Surrogate-model predictions

zinc blende Si₀.₅Ge₀.₅ [F4̄3m], Bi_Ge–Geᵢ complex, ordered arrangement of the alloy atoms; ML-estimated HSE06 hybrid DFT (remark: shallow levels aren't counted); E(0/+1) - E_VBM 1 eV